| formula | space group | system | functional | remark | result |
|---|---|---|---|---|---|
| amorphous indium-phosphorus-tellurium-selenium (32 at.% In, 11 at.% P, 20 at.% Te and 37 at.% Se) | - | - | ML-r²SCAN+rVV10 | a learned potential made the glass | Young's modulus E 28.9 GPa |
| Au (001)/LaScO3 (001) | - | - | ML-r²SCAN+rVV10 with HSE06 band edges | - | electron injection barrier 3.17 eV |
| GaC3H7S2 | P-1, no. 2 | - | ML-DFT-HSE06 | - | predicted band gap Eg 4.77 eV |
| Cu2Al2Se3S | C2, no. 5 | O_{Se} | an ML model of the study of a defect (r²SCAN, against HSE06's band edges) | further charges may be stable | defect formation energy E_f (EF at midgap, most favorable chemical potentials) 1.74 eV |
| (10-12) NiSn4 surface | P3121, no. 152 | - | ML-DFT-r2SCAN | - | E_vac − EF 4.27 eV |
| amorphous Al14.7Si13.1Y11.9O48.2N12 | - | - | ML-DFT-HSE06 | a learned potential made the glass | predicted Eg including tail states 4.50 eV |
| Ti2AsTe2 (2L) | - | - | ML-r²SCAN+rVV10 | this method failed a lab check | work of adhesion 0.371 J/m² |
| Cs3KRa4Bi4Te4O24 | P-42m, no. 111 | - | ML-DFT-PBEsol | - | B0 108 GPa |
| RbInS2 | R-3m, no. 166 | - | ML-r²SCAN and r²SCAN+rVV10 | - | optical dielectric constant 5.09 |
| ZrTe4AsW3 | F-43m, no. 216 | - | ML-DFT-r2SCAN | - | enthalpy of formation -0.16 eV per atom |
| amorphous antimony-tellurium-selenium (26 at.% Sb, 15 at.% Te and 59 at.% Se) | - | - | ML-r²SCAN+rVV10 | a learned potential made the glass | formation energy per atom -0.08 eV per atom |
| Cu2InAlS4 | I-4, no. 82 | Cu_{i} migration, ion charge: 1, path: the easiest | ML-HSE06 on a learned potential's paths | - | migration barrier Em 0.12 eV |
| malayaite (CaSnSiO5) | - | - | ML-DD-RSH-CAM with spin-orbit coupling | - | predicted band gap Eg 7.32 eV |
| a-Lu0.8Nd0.2O1.6 in contact with Si | - | - | ML-r²SCAN with hybrid band edges | a learned potential made the glass; this method failed a lab check; 4f levels left out | Ec(insulator) - Ec(semiconductor) 1.71 eV |
| ZrNiAl2 | P4/nmm | - | ML-DFT-r2SCAN | - | ρ(300 K) 22.0 μΩ·cm |
| KTlY2Hg2Te6 | Pmmn, no. 59 | - | ML-DFT-HSE06 | - | predicted band gap Eg 1.43 eV |
| SnSiTe3 (2L) | - | - | ML-r²SCAN+rVV10 | this method failed a lab check | work of adhesion 0.291 J/m² |
| Ca9B2C4Cl8 | Cmcm, no. 63 | - | ML-rev-vdW-DF2 | - | enthalpy of formation -1.60 eV per atom |
| Hf15Nb2BN19 | R-3m, no. 166 | - | ML-DFT-r2SCAN | - | plasma energy ħω_p (r2SCAN) 5.10 eV |
| amorphous Hf27.1Zr12.8O21.1N39.1 | - | - | ML-DFT-r2SCAN | a learned potential made the glass | static relative permittivity 27.7 |
| Hf3Ti9Co16As16 | Pm, no. 6 | - | ML-DFT-r2SCAN | - | modulus of elasticity in shear 87 GPa |
| YNiPt | Imma, no. 74 | V_{Pt} migration, path: the easiest | ML-r²SCAN on a learned potential's paths | - | migration barrier Em 1.69 eV |
| C20H28N6O6S2 | P-1, no. 2 | - | ML-r²SCAN+rVV10 | - | B0 15.1 GPa |
| Ca2InAs2 | R-3m, no. 166 | - | ML-DFT-r2SCAN | - | predicted band gap Eg 0.00 eV |
| NbSb2 (20-1)/ZrMo2 (111) stack | - | - | ML-r²SCAN+rVV10 | this method failed a lab check | interfacial work of separation 3.29 J/m² |
| Sr0.5Pb0.5Zr0.25Sn0.75O3/Pb0.5Ba0.5TiO3 heterostructure, coherently strained to (001)-oriented Ba0.5Pb0.5TiO3 | - | - | an ML model of a dielectric-dependent hybrid+SOC | this method failed a lab check | Ec(second layer) - Ec(first layer) -1.43 eV |
| Ca2P2Se6 | P21/c | P and Se on each other's sites, charge: 0 | ML-DFT-r2SCAN | - | defect formation energy E_form of a closely spaced antisite pair 3.58 eV |
| single-layer PtTe2 in contact with HfN (100) | - | - | ML-r²SCAN+rVV10 | - | work per unit area to rigidly separate the interface 1.59 J/m² |
| Ba4Cr3Ga9Ni8 | P2, no. 3 | - | ML-DFT-r2SCAN | - | predicted band gap Eg 0.00 eV |
| La2ZnPPt5Au3 | Pmc21, no. 26 | Zn_Pt–Pt_Zn double antisite, charge: 0 | ML-DFT-r2SCAN | - | defect formation energy E_form of a closely spaced antisite pair 0.60 eV |
| (110) K2Cd2O3 surface | P21/c, no. 14 | from the bulk band edges | ML-DFT-HSE06 | - | IP 4.07 eV |
| c-BN (001) covered by Y | - | - | ML-DFT-r2SCAN | - | γ_int 0.93 J/m² |